{"compound": "single-layer SnS/RhTe2", "method": "ML-r2SCAN+rVV10 with HSE06 band edges", "remark": "this method failed a lab check", "Schottky barrier to the conduction band [eV]": 1.5}
{"compound": "monolayer PbI2 on Pd(100)", "method": "ML-r2SCAN+rVV10 with HSE06 band edges", "remark": "this method failed a lab check", "Schottky barrier to the conduction band [eV]": 1.0}